{"formula": "MgF2(101) (P42/mnm)/Mg3Sb2(0001) (P-3m1) stack, coincidence cell 3", "xc": "ML-r2SCAN+rVV10", "remark": "this method failed a lab check", "work of separation [J/m²]": 0.7}
{"formula": "ScNi2(110) (Fd-3m)/SiO2(101) (I-42d) stack, coincidence cell 3", "xc": "ML-r2SCAN+rVV10", "remark": "this method failed a lab check", "work of separation [J/m²]": 2.9}
{"formula": "Li(111) (Im-3m)/TiO2(101) (P42/mnm) stack", "xc": "ML-r2SCAN+rVV10", "remark": "this method failed a lab check", "work of separation [J/m²]": 2.0}
{"formula": "ZrPtGe(100) (Pnma)/TeO2(110) (P41212) stack", "xc": "ML-r2SCAN+rVV10", "remark": "this method failed a lab check", "work of separation [J/m²]": 3.8}
{"formula": "RuP2(101) (Pnnm)/CuGaS2(101) (I-42d) stack", "xc": "ML-r2SCAN+rVV10", "remark": "this method failed a lab check", "work of separation [J/m²]": 1.3}
{"formula": "Cmc21 BaZnF4(110) on Ibam SiS2(100)", "xc": "ML-r2SCAN+rVV10", "remark": "this method failed a lab check", "work of separation [J/m²]": 0.3}
{"formula": "Pm-3m NbRh3(100) on I-4 Cu2ZnSnS4(001)", "xc": "ML-r2SCAN+rVV10", "remark": "this method failed a lab check", "work of separation [J/m²]": 3.2}
{"formula": "HfO2(10-1) (P21/c)/Cu3VS4(110) (P-43m) stack", "xc": "ML-r2SCAN+rVV10", "remark": "this method failed a lab check", "work of separation [J/m²]": 1.0}
{"formula": "RbI(100) (Fm-3m)/La(0001) (P63/mmc) stack", "xc": "ML-r2SCAN+rVV10", "remark": "this method failed a lab check", "work of separation [J/m²]": 0.5}
{"formula": "Sn(100) (I41/amd)/KLaO2(0001) (R-3m) stack", "xc": "ML-r2SCAN+rVV10", "remark": "this method failed a lab check", "work of separation [J/m²]": 0.3}
{"formula": "C(100) (Fd-3m)/InBi(001) (P4/nmm) stack", "xc": "ML-r2SCAN+rVV10", "remark": "this method failed a lab check", "work of separation [J/m²]": 1.7}
{"formula": "YNiSb(100) (F-43m)/MgO(100) (Fm-3m) stack", "xc": "ML-r2SCAN+rVV10", "remark": "this method failed a lab check", "work of separation [J/m²]": 0.9}
{"formula": "R3m InSe(0001) on I-42d CuInSe2(110)", "xc": "ML-r2SCAN+rVV10", "remark": "this method failed a lab check", "work of separation [J/m²]": 0.2}
{"formula": "Fd-3m C(100) on I4/mmm Ba2ZrS4(001)", "xc": "ML-r2SCAN+rVV10", "remark": "this method failed a lab check", "work of separation [J/m²]": 1.1}
{"formula": "Ta4AlC3(0001) (P63/mmc)/NdS(100) (Fm-3m) stack", "xc": "ML-r2SCAN+rVV10", "remark": "this method failed a lab check", "work of separation [J/m²]": 2.0}
{"formula": "TaO2(100) (P42/mnm)/Cs2HgO2(110) (I4/mmm) stack", "xc": "ML-r2SCAN+rVV10", "remark": "this method failed a lab check", "work of separation [J/m²]": 0.7}
{"formula": "Ca4P2O(001) (I4/mmm)/ScTaO4(010) (P2/c) stack", "xc": "ML-r2SCAN+rVV10", "remark": "this method failed a lab check", "work of separation [J/m²]": 1.1}
{"formula": "CaF2(111) (Fm-3m)/BeSe(110) (F-43m) stack", "xc": "ML-r2SCAN+rVV10", "remark": "this method failed a lab check", "work of separation [J/m²]": 0.9}
{"formula": "NiCl2(0001) (R-3m)/AlTaO4(010) (Pbcn) stack", "xc": "ML-r2SCAN+rVV10", "remark": "this method failed a lab check", "work of separation [J/m²]": 0.3}
{"formula": "Au(100) (Fm-3m)/ZnBi2O4(100) (C2/m) stack", "xc": "ML-r2SCAN+rVV10", "remark": "this method failed a lab check", "work of separation [J/m²]": 0.7}
{"formula": "PtAl(111) (P213)/C(111) (Fd-3m) stack", "xc": "ML-r2SCAN+rVV10", "remark": "this method failed a lab check", "work of separation [J/m²]": 4.6}
{"formula": "P-1 Ca2V2O7(100) on I4/m XeIF7(112)", "xc": "ML-r2SCAN+rVV10", "remark": "this method failed a lab check", "work of separation [J/m²]": 0.6}
{"formula": "Pnma PtSi(100) on P2/c ScTaO4(010)", "xc": "ML-r2SCAN+rVV10", "remark": "this method failed a lab check", "work of separation [J/m²]": 1.2}
{"formula": "Bi2Te3(0001) (R-3m)/Ge2As2Te5(0001) (P-3m1) stack", "xc": "ML-r2SCAN+rVV10", "remark": "this method failed a lab check", "work of separation [J/m²]": 0.3}